Estimates from a network trained on simulations for known or invented materials.

With ML-r2SCAN+rVV10 shifted to the HSE06 gap, we obtain for ClI5Rb2Th (space group No. 107) a η_max of an ideal 0.5 μm thick solar cell (direct transitions only) of 0.2 %.

Calculations on C8H16P2O2S2 (space group No. 14) with ML-r2SCAN+rVV10 shifted to the HSE06 gap yield a η_max of an ideal 0.5 μm thick solar cell (direct transitions only) of 0.0 %.